A fitted model's guesses for real and hypothetical materials.

With ML-r2SCAN+rVV10, we obtain for trigonal NaZnLaBr₆ (space group P-31c) an in-plane electron effective mass m*_ab of 3.4 m0.
With ML-r2SCAN, we obtain for hexagonal Y₃Ba₂RhIn₃ (space group P-62m) an unscreened free-electron (Drude) plasma energy of 2.44 eV.
With ML-r2SCAN+rVV10, we obtain for orthorhombic GaCrTe₃ (space group Pnma) a phonon free energy F_ph(1000 K) of -458 meV atom⁻¹.
Calculations on LiHoTe2 (space group R-3m) with ML-r2SCAN yield a phonon free energy F_ph(298 K) of -53 meV atom⁻¹.
Calculations on P-3m1 Sb2Te(0001) on Cmcm ScSi(010) with ML-r2SCAN+rVV10 yield a contact potential difference Φ(film) − Φ(substrate) of 1.70 eV.
Calculations on trigonal CdCa₂SrSi₂O₈ (space group P-3) with ML-r2SCAN yield an effective mass of holes in the a–b plane of 5.0 m0.
With ML-r2SCAN, we obtain for SrCu4O3 (space group Cm) a predicted min. direct gap of 1.09 eV.
Calculations on tetragonal NiRh₄Al₅ (space group P4/mmm) with ML-r2SCAN yield a maximum plasma energy ħω_p of 4.56 eV.
With ML-r2SCAN+rVV10 shifted to the HSE06 gap, we obtain for Cs4BaSrBr4F4 (space group I4/mmm) a RI (long-wavelength limit) of 1.63.
Calculations on tetragonal Sr₄Bi₂O (space group I4mm) with ML-r2SCAN+rVV10 shifted to the HSE06 gap yield a RI (long-wavelength limit) of 2.87.
With ML-r2SCAN, we obtain for Ca2Ga5Al (space group Pbam) an intensity reflection coefficient at 550 nm of 77.9 %.
With ML-r2SCAN, we obtain for tetragonal Ca₃PdCo₂ (space group P4/mmm) a Fermi-level density of states of 0.381 per eV per atom.